The numbers that follow are not calculations or measurements: all are machine-learned estimates of what the specified method would give. Some random noise has been added.

Note that the surrogate HSE06 neutral complex binding energy for the P-on-Si substitution next to one Hf atom in an interstitial position in silicon is about 0.88 eV.
When the 1NN complex of Sb on a host lattice site with the O_Ge substitutional defect in Ge (Fd-3m) (remark: all defects neutral) is treated with surrogate HSE06, the pairwise binding energy is about 0.9 eV.
Property: binding energy; system: Y substituting for Si directly beside Be substituting for Ge in SiGe (F-43m) (remark: all defects neutral); surrogate HSE06 value: 1.9 eV.
When Si (Fd-3m) with substitutional Pt on the Si site sitting right next to Au at an interstitial site is treated with surrogate HSE06, the association energy (energy released on pairing, with all species neutral) is about 1.1 eV.
For the pair stabilization energy (energy saved by combining two neutral defects into a neutral complex) for the W-on-Ge substitution immediately neighbouring the Te_Ge substitutional defect in germanium, the surrogate HSE06 value is about 1.4 eV.
Checked the surrogate HSE06 binding energy (drop in energy from two distant neutral defects to one neutral pair) for O occupying one Si site paired with Fe at a site normally held by Si at nearest-neighbour distance in Si and got 1.5 eV.
For Ge containing an interstitial Co atom attached to the vacancy-dopant cluster ZnV, the attachment energy (one extra neutral interstitial joining a neutral cluster, positive if bound) expected from surrogate HSE06 is about 2.9 eV.
